# Approximate values from a learned model (not calculations)

When an orthorhombic Y3TaO7(100)/cubic PbS(110) stack is calculated with ML-r2SCAN+rVV10 with HSE06 band edges, the valence band offset Ev(Y3TaO7) − Ev(PbS) is -2.61 eV.